Estimates for ideal, clean interfaces

ML-r²SCAN+rVV10 run on Pb(100)/Cu₂GeSe₃(010) (remark: this method failed a lab check: work of separation) finished: ideal work of separation = 0.8 J/m^2
ML-r²SCAN+rVV10 run on BiAlO₃(112̄0)/HgF₂(110) finished: ideal work of separation = 1.9 J/m^2
ML-r²SCAN+rVV10 run on NbIr(100)/Rb₂Se(110) (remark: this method failed a lab check: work of separation) finished: ideal work of separation = 1.3 J/m^2
ML-r²SCAN+rVV10 run on LuMg(111)/Ru(101̄0) finished: ideal work of separation = 4.1 J/m^2
ML-r²SCAN+rVV10 run on YCuS₂(100)/KBr(100) finished: ideal work of separation = 0.3 J/m^2
ML-r²SCAN+rVV10 run on ThIr₅(0001)/PtCoO₂(011̄2) finished: ideal work of separation = 3.2 J/m^2
ML-r²SCAN+rVV10 run on P63/mmc Ta3AlC2(0001) on R-3m AgScO2(0001) (remark: this method failed a lab check: work of separation) finished: ideal work of separation = 2.5 J/m^2
ML-r²SCAN+rVV10 run on Ir₃Si₄(100)/RuO₂(100) finished: ideal work of separation = 2.9 J/m^2